Machine-learning estimates, not calculations

A complex of Ni replacing Hf and Cu at an interstitial site in monoclinic hafnia was studied in ML-estimated hybrid DFT (HSE06), where its binding energy of the complex (energy released on pairing) for Ni_Hf (q = 0) + Cu_i (q = +2) ⇌ (Ni_Hf–Cu_i) (q = +2) equals 0.82 eV.
A complex of La replacing Ga and N replacing O in monoclinic gallium(III) oxide was studied in ML-hybrid DFT (HSE06), where its binding energy of the complex (energy released on pairing) for La_Ga (q = 0) + N_O (q = +3) ⇌ (La_Ga–N_O) (q = +3) equals -0.09 eV.
A complex of Sr replacing Ga and Zn replacing Ga in wurtzite gallium nitride [P6_3mc] was studied in ML-predicted hybrid DFT (HSE06), where its binding energy of the complex (energy released on pairing) for Sr_Ga (q = -1) + Zn_Ga (q = -1) ⇌ (Sr_Ga–Zn_Ga) (q = -2) equals -0.41 eV.
La on Hf's site next to a vacancy of Zr in HfZrO4 [Pc] (an ordered alloy) was studied in ML-estimated hybrid DFT (HSE06), where its binding energy of the complex (energy released on pairing) for La_Hf (q = 0) + Vac_Zr (q = 0) ⇌ (La_Hf–Vac_Zr) (q = 0) equals 1.34 eV.
A complex of Si replacing Al and Na at an interstitial site in α-aluminum oxide was studied in ML-estimated hybrid DFT (HSE06), where its binding energy of the complex (energy released on pairing) for Si_Al (q = -1) + Na_i (q = +1) ⇌ (Si_Al–Na_i) (q = 0) equals 1.37 eV.
A complex of Hf replacing Zr and Na replacing Zr in monoclinic zirconium dioxide [P2_1/c] was studied in estimated hybrid DFT (HSE06), where its binding energy of the complex (energy released on pairing) for EF = Ev + Eg/2 equals 0.04 eV.
Within surrogate hybrid DFT (HSE06), In on Si's site next to Pd on Si's site in diamond cubic Si [Fd-3m] is found to have a binding energy of the complex (energy released on pairing) for In_Si (q = -1) + Pd_Si (q = 0) ⇌ (In_Si–Pd_Si) (q = -1) of 0.59 eV.